| formula | space group | method | imaginary part of the dielectric constant due to interband transitions at 5 eV |
|---|---|---|---|
| monoclinic HfTiNiIr | Pm, no. 6 | ML-DFT-r2SCAN | 11.9 |